Estimated by a model fitted to DFT

{"formula": "film of hexagonal MoC (11-20) on Ruddlesden-Popper Ca3Ti2O7 (110)", "xc": "ML-predicted r2SCAN+rVV10", "remark": "this method failed a lab check: work of separation", "work of separation [J/m²]": 1.47}
{"formula": "film of cubic HfRu (100) on trigonal Hf2N2S (01-11)", "xc": "ML-predicted r2SCAN+rVV10", "remark": "this method failed a lab check: work of separation", "work of separation [J/m²]": 2.43}
{"formula": "film of cubic Na2Se (111) on cubic Rb2S (111)", "xc": "ML-predicted r2SCAN+rVV10", "work of separation [J/m²]": 0.28}
{"formula": "film of orthorhombic Sr2Sn (001) on α-B6O (10-11)", "xc": "ML-predicted r2SCAN+rVV10", "work of separation [J/m²]": 2.12}
{"formula": "film of hexagonal WC (10-11) on orthorhombic CuSbS2 (001)", "xc": "ML-predicted r2SCAN+rVV10", "remark": "this method failed a lab check: work of separation", "work of separation [J/m²]": 2.25}
{"formula": "film of cubic SrTl (110) on tetragonal WSi2 (001)", "xc": "ML-predicted r2SCAN+rVV10", "work of separation [J/m²]": 2.05}
{"formula": "film of orthorhombic Bi2TeO6 (110) on trigonal La2O3 (0001)", "xc": "ML-predicted r2SCAN+rVV10", "work of separation [J/m²]": 1.25}
{"formula": "Y(0001) on N-ended TaN(0001) (tungsten carbide structure)", "xc": "ML-predicted r2SCAN+rVV10", "remark": "this method has passed no lab check, and failed one on pairs that react", "work of separation [J/m²]": 6.45}
{"formula": "film of fcc Al (110) on trigonal Mg3Nb6O11 (10-10)", "xc": "ML-predicted r2SCAN+rVV10", "remark": "this method failed a lab check: work of separation", "work of separation [J/m²]": 1.86}
{"formula": "P63/mmc Ru(0001) on Pbca ZnAs(001)", "xc": "ML-predicted r2SCAN+rVV10", "remark": "this method failed a lab check: work of separation", "work of separation [J/m²]": 2.77}
{"formula": "P-3m1 CaMg2N2(10-11) on C2/m MgMoO4(110)", "xc": "ML-predicted r2SCAN+rVV10", "work of separation [J/m²]": 0.94}
{"formula": "P41212 MgAs4(101) on F-43m AlAs(110)", "xc": "ML-predicted r2SCAN+rVV10", "work of separation [J/m²]": 0.97}
{"formula": "film of cubic CdF2 (110) on orthorhombic Y3TaO7 (100)", "xc": "ML-predicted r2SCAN+rVV10", "work of separation [J/m²]": 1.58}
{"formula": "Pm-3m YPd3(110) on Pm-3m Ti3AlN(110)", "xc": "ML-predicted r2SCAN+rVV10", "work of separation [J/m²]": 5.08}
{"formula": "film of tetragonal TiAl (101) on tetragonal Cu2ZnGeSe4 (103)", "xc": "ML-predicted r2SCAN+rVV10", "remark": "this method failed a lab check: work of separation", "work of separation [J/m²]": 2.16}
{"formula": "film of rhombohedral B13C2 (01-12) on fcc Al (100)", "xc": "ML-predicted r2SCAN+rVV10", "work of separation [J/m²]": 2.95}
{"formula": "film of cubic CoSi (100) on trirutile Bi2MgO6 (100)", "xc": "ML-predicted r2SCAN+rVV10", "remark": "this method failed a lab check: work of separation", "work of separation [J/m²]": 3.56}
{"formula": "film of stannite Cu2CdSnTe4 (001) on tetragonal Ba2CaWO6 (110)", "xc": "ML-predicted r2SCAN+rVV10", "work of separation [J/m²]": 0.98}
{"formula": "film of cubic ScSe (100) on tetragonal Zn3P2 (001)", "xc": "ML-predicted r2SCAN+rVV10", "remark": "this method failed a lab check: work of separation", "work of separation [J/m²]": 0.73}
{"formula": "film of monoclinic CuAl (11-2) on cubic SrS (100)", "xc": "ML-predicted r2SCAN+rVV10", "remark": "this method failed a lab check: work of separation", "work of separation [J/m²]": 0.9}
{"formula": "film of tetragonal BaMoO4 (112) on orthorhombic YCuS2 (101)", "xc": "ML-predicted r2SCAN+rVV10", "work of separation [J/m²]": 0.6}
{"formula": "Fm-3m VH2(111) on Fm-3m Au(111)", "xc": "ML-predicted r2SCAN+rVV10", "work of separation [J/m²]": 2.23}
{"formula": "Pt (001)/Ti-terminated Ti2GaC (0001)", "xc": "ML-predicted r2SCAN+rVV10", "remark": "this method has passed no lab check, and failed one on pairs that react", "work of separation [J/m²]": 6.73}
{"formula": "film of B2 YAg (110) on rhombohedral Ni3S2 (10-11)", "xc": "ML-predicted r2SCAN+rVV10", "work of separation [J/m²]": 2.46}